Output of a DFT surrogate for real and hypothetical materials:

| Crystal | Symmetry | System | Method | Remark | Result |
|---|---|---|---|---|---|
| rhombohedral Ga2Bi2Au3Br3O9 | R3m, no. 160 | - | ML-HSE06 | - | predicted VBM–CBM gap 1.86 eV |
| amorphous Sb11As14Si12S52Se11 | - | - | ML-HSE06 | a learned potential made the glass | predicted band gap excluding tail states 2.72 eV |
| trigonal Cu4Ni2Ir6Pd2Rh | P-3m1, no. 164 | (10-10)-oriented surface | ML-r²SCAN+rVV10 | - | electron work function 5.05 eV |
| orthorhombic MnAu6Al | Fmmm, no. 69 | - | ML-r2SCAN | - | shear elastic modulus 24.0 GPa |
| hexagonal Cu2ZnGe2 | P63/mmc, no. 194 | Zn_Cu + Cu_Zn antisite pair, charge: 0 | ML-r2SCAN | - | energy cost of swapping two nearby atoms 0.31 eV |
| S0.43As0.31Ge0.26 glass | - | - | ML-r²SCAN+D3 | a learned potential made the glass | predicted band gap excluding tail states 1.69 eV |
| tetragonal Tl4SF2 | I-42d, no. 122 | (100)-oriented surface | ML-r²SCAN+rVV10 | - | specific surface energy 0.28 J m⁻² |
| trigonal PdO2(VO2)(VO3) | P312, no. 149 | - | ML-r²SCAN+rVV10 | - | E_f -1.80 eV per atom |
| Sc2TaC3 | I4/mmm | - | ML-r2SCAN | - | ρ(300 K) 17.4 μΩ·cm |
| monoclinic Al4SiO8 | C2/m, no. 12 | Mg_Al center | ML-r²SCAN with HSE06 band edges | further charges may be stable | charge-state transition level (−/0) referenced to the VBM 1.62 eV |
| rhombohedral Zn7Au6 | R-3m, no. 166 | (0001)-oriented surface | ML-RPBE | - | O adsorption energy (RPBE) 0.90 eV |
| tetragonal Ge2NiCu | P4/mmm, no. 123 | - | ML-r2SCAN | - | shear elastic modulus 31.4 GPa |
| beta-cobalt | - | Sr at infinite dilution | ML-r2SCAN | - | solution energy relative to the elemental solute 4.65 eV |
| Ni2ZnP | Fm-3m | - | ML-PBEsol | - | ρ(300 K) 22.5 μΩ·cm |
| NiAl (110) coating on BaO-terminated BaSnO3 (001) | - | - | ML-r²SCAN+rVV10 with HSE06 band edges | - | n-type barrier height -0.52 eV |
| tetragonal Ag2LuAlS4 | I-4, no. 82 | at 300 kelvin | ML-r²SCAN+rVV10 | - | lattice contribution to thermal conductivity in the isotopically pure limit 0.54 W/m-K |
| stack of two TaRhTe4 monolayers | - | - | ML-r²SCAN+rVV10 | this method failed a lab check | separation work 0.356 J m⁻² |
| Zn0.125Cd0.6875Mg0.1875S/In0.5Ga0.5As0.875Sb0.125 on In0.3125Ga0.6875Sb(110) | - | - | ML-HSE06+SOC | this method failed a lab check | valence band offset of Zn0.125Cd0.6875Mg0.1875S with respect to In0.5Ga0.5As0.875Sb0.125 -1.46 eV |
| Ca(001) on KTaO3(110) (cubic perovskite structure) | - | - | ML-r²SCAN+rVV10 with HSE06 band edges | - | n-type barrier height -0.55 eV |
| junction between In0.0625Al0.625Ga0.3125N and Al0.3125Ga0.6875N, (10−10) orientation, at the in-plane lattice constant of GaN | - | - | ML-HSE06+SOC | this method failed a lab check | valence band offset of In0.0625Al0.625Ga0.3125N with respect to Al0.3125Ga0.6875N -0.15 eV |
| triclinic copper niobate | P-1, no. 2 | (1-20)-oriented surface | ML-RPBE | - | H adsorption energy (RPBE) -0.37 eV |
| Ni11V2O16 | Cm | - | ML-r²SCAN+U and HSE06 | - | static dielectric constant κ 13.3 |
| largely disordered Zr3Al/a-HfSiO4 stack | - | - | ML-r2SCAN | a learned potential made the glass | unrelaxed W_sep 2.87 J m⁻² |
| R-3 YI3(0001) on R-3m Cs2O(10-14), fit 2 | - | - | ML-r²SCAN+rVV10 with HSE06 band edges | - | valence band offset of YI3 with respect to Cs2O -2.42 eV |